Machine-learning estimates, not calculations

{"compound": "Pm-3n Mo3Ga(111) on Imm2 Cu2GeTe3(101)", "method": "surrogate r²SCAN+rVV10", "work of separation [J/m²]": 3.26}
{"compound": "film of HfIr3(111) on NbPd3(001)", "method": "surrogate r²SCAN+rVV10", "work of separation [J/m²]": 5.48}
{"compound": "film of ZrSi2(021) on LiBr(110)", "method": "surrogate r²SCAN+rVV10", "remark": "this method failed a lab check: work of separation", "work of separation [J/m²]": 0.3}
{"compound": "Im-3m Nb(110) on P6222 NbGe2(10-10)", "method": "surrogate r²SCAN+rVV10", "work of separation [J/m²]": 3.69}
{"compound": "film of CaZrO3(010) on SrTiO3(110)", "method": "surrogate r²SCAN+rVV10", "work of separation [J/m²]": 1.71}
{"compound": "film of InTe(111) on TaO2(101)", "method": "surrogate r²SCAN+rVV10", "work of separation [J/m²]": 1}
{"compound": "film of IrO2(100) on Sr2GeSe4(100)", "method": "surrogate r²SCAN+rVV10", "remark": "this method failed a lab check: work of separation", "work of separation [J/m²]": 0.85}
{"compound": "film of TmTl(111) on Pb(111)", "method": "surrogate r²SCAN+rVV10", "work of separation [J/m²]": 1.56}
{"compound": "film of Mo2B(211) on Pd5B2(100)", "method": "surrogate r²SCAN+rVV10", "work of separation [J/m²]": 3.63}
{"compound": "film of W2C(010) on SbI3(01-12)", "method": "surrogate r²SCAN+rVV10", "remark": "this method failed a lab check: work of separation", "work of separation [J/m²]": 2.42}
{"compound": "film of Nd(0001) on HfH2(112)", "method": "surrogate r²SCAN+rVV10", "work of separation [J/m²]": 2.32}
{"compound": "film of NiGe(101) on AsS2(100)", "method": "surrogate r²SCAN+rVV10", "remark": "this method failed a lab check: work of separation", "work of separation [J/m²]": 1.47}
{"compound": "film of perovskite CaSnO3(010) on RuS2(100)", "method": "surrogate r²SCAN+rVV10", "work of separation [J/m²]": 1.26}
{"compound": "film of Cu(110) on Th(111)", "method": "surrogate r²SCAN+rVV10", "work of separation [J/m²]": 3.08}
{"compound": "film of CaHBr(001) on InP(100)", "method": "surrogate r²SCAN+rVV10", "work of separation [J/m²]": 0.19}
{"compound": "film of Hf(10-11) on SiC(100) (F-43m)", "method": "surrogate r²SCAN+rVV10", "remark": "this method failed a lab check: work of separation", "work of separation [J/m²]": 5.8}
{"compound": "P63/mmc WB2(0001) on Pn-3m Cu2O(111)", "method": "surrogate r²SCAN+rVV10", "remark": "this method failed a lab check: work of separation", "work of separation [J/m²]": 3.76}
{"compound": "film of CaZn2As2(10-11) on CaI2(0001)", "method": "surrogate r²SCAN+rVV10", "work of separation [J/m²]": 0.22}
{"compound": "Im-3m Fe(100) on Fd-3m NdPt2(100)", "method": "surrogate r²SCAN+rVV10", "work of separation [J/m²]": 3.52}
{"compound": "film of trigonal La2O3(01-11) on LaOF(101)", "method": "surrogate r²SCAN+rVV10", "work of separation [J/m²]": 1.24}
{"compound": "film of Ba2ZnN2(001) on KYS2(10-14)", "method": "surrogate r²SCAN+rVV10", "work of separation [J/m²]": 1.19}
{"compound": "P6/mmm AlB2(10-12) on P213 FeSi(100)", "method": "surrogate r²SCAN+rVV10", "remark": "this method failed a lab check: work of separation", "work of separation [J/m²]": 3.62}
{"compound": "film of ZrB2(10-11) on NbAs2(10-1)", "method": "surrogate r²SCAN+rVV10", "work of separation [J/m²]": 1.88}
{"compound": "V(110)/molybdite-type MoO3(100)", "method": "surrogate r²SCAN+rVV10", "remark": "this method failed a lab check: a work of adhesion's change between two substrates", "work of separation [J/m²]": 4.15}
{"compound": "film of TiSi2(021) (Cmcm) on NaCl(110)", "method": "surrogate r²SCAN+rVV10", "remark": "this method failed a lab check: work of separation", "work of separation [J/m²]": 0.29}
{"compound": "film of Pt2Si(112) on TiSe(10-10)", "method": "surrogate r²SCAN+rVV10", "work of separation [J/m²]": 1.42}
{"compound": "P42/mnm IrO2(110) on Pm-3m TmTl(111)", "method": "surrogate r²SCAN+rVV10", "work of separation [J/m²]": 4.23}
{"compound": "Fm-3m ThGe(100) on Pm-3m TbMg(100)", "method": "surrogate r²SCAN+rVV10", "work of separation [J/m²]": 2.08}
{"compound": "film of BaPd(010) on LiF(100)", "method": "surrogate r²SCAN+rVV10", "remark": "this method failed a lab check: work of separation", "work of separation [J/m²]": 0.37}
{"compound": "film of LaH2(111) on Bi2O2Te(101)", "method": "surrogate r²SCAN+rVV10", "remark": "this method failed a lab check: work of separation", "work of separation [J/m²]": 1.47}
{"compound": "film of Ba2BiSbO6(11-20) on LaYO3(001)", "method": "surrogate r²SCAN+rVV10", "work of separation [J/m²]": 2.26}
{"compound": "film of PdTe2(0001) on FeNi3(100)", "method": "surrogate r²SCAN+rVV10", "work of separation [J/m²]": 2.4}